Learned estimates of DFT results for possibly hypothetical materials (not simulated directly)

tetragonal Co1 Mg2 Y3 Zr2 in #123 by ML-r2SCAN => ΔEf -0.04 eV atom⁻¹
Rh(111)–MgO(110) interface by ML-r²SCAN+rVV10 with HSE06 band edges => n-type barrier height 3.37 eV
a-Hf₁₀Sb₂₇Se₆₃ (at.%) by ML-r²SCAN with HSE06's shift (remark: a learned potential made the glass; this method failed a lab check) => estimated optical band gap Eg from the Tauc plot 1.55 eV
cubic ZrMo₂O₈ in #198 by ML-r²SCAN+rVV10 => estimated energy band gap 3.78 eV
film of monoclinic Pt₃Si(101̄) on orthorhombic Ba₂ZnAs₂(110) by ML-r²SCAN+rVV10 (remark: this method failed a lab check) => work per unit area to separate the interface into two free surfaces 1.55 J/m2
a-Ti₀.₇₃La₀.₂₇O₀.₇₄₆N₀.₇₄₆ by ML-r²SCAN with HSE06's shift (remark: a learned potential made the glass; this method failed a lab check) => estimated optical band gap Eg from the Tauc plot 3.04 eV
triclinic Ag3 Cu3 P2 S8 in #1, substitutional Mg on the Cu site, at the chemical potential limit most favorable to the defect by ML-r²SCAN with HSE06 band edges (remark: further charges may be stable) => midgap formation energy 1.08 eV
Rh13Pt3 in Amm2, (010) surface by ML-PBEsol => γ_surf 2.61 J/m2